formula, space group, functional, remark, top zone-centre optical mode [cm^-1]
ScV2Ga4, I4/mmm, ML-r²SCAN, without LO-TO splitting, 303
Ge4OF6, P4_2/nmc, ML-r²SCAN+U, without LO-TO splitting, 653
BaPt4Ge12, Im-3, ML-r²SCAN, without LO-TO splitting, 221
Na2BeGeS4, I-4, ML-r²SCAN, without LO-TO splitting, 508
CsTaF6, R-3, ML-r²SCAN+rVV10, without LO-TO splitting, 681
Sn3O2F2, Pbcn, ML-r²SCAN, without LO-TO splitting, 596
Pd5Sn3Si, P6_3/mcm, ML-r²SCAN, without LO-TO splitting, 332
LiBa2LuH4O2, P4/mmm, ML-r²SCAN, without LO-TO splitting, 1203
RhLa2, Cmce, ML-r²SCAN, without LO-TO splitting, 130
La3YSn4O14, R-3m, ML-r²SCAN, without LO-TO splitting, 714
In3W2Se7, P-6, ML-r²SCAN, without LO-TO splitting, 275
C7H4BrN3O2, P2_1/c, ML-r²SCAN, without LO-TO splitting, 3135
Cu2V(PNa4)2(NaH)2·4H2O, P21/c, ML-r²SCAN, without LO-TO splitting, 2727
Si2Se3, P21/m, ML-r²SCAN+rVV10, without LO-TO splitting, 460
Na6CaCrFe3F20, P2_1, ML-r²SCAN+U, without LO-TO splitting, 600
NaLiMnV2O7, P-1, ML-r²SCAN+U, without LO-TO splitting, 918
LaCoS3, Pnma, ML-r²SCAN, without LO-TO splitting, 365
CdHg3Se3S, P-1, ML-r²SCAN+rVV10, without LO-TO splitting, 285
InGaGe2Se6, P-31m, ML-r²SCANh, without LO-TO splitting, 321
CaLaBiHfO6, R3, ML-r²SCAN, without LO-TO splitting, 672
Cs2TlBi, P2_1/m, ML-r²SCAN+rVV10, without LO-TO splitting, 131
KSrCaYTe4, P2/m, ML-HSEsol, without LO-TO splitting, 197
Nd2Cd6S9, P-31m, ML-r²SCAN, without LO-TO splitting, 308
La3AuPbS7, P6_3, ML-r²SCAN, without LO-TO splitting, 339